- Ga1 La3 Pd4 Si1 (space group #12): ML-DFT (r2SCAN) plasma frequency 2.71 eV
- CaMgSi (space group Pnma), Ca and Mg on each other's sites, charge: 0: ML-DFT (r2SCAN) energy to exchange two nearby atoms 1.34 eV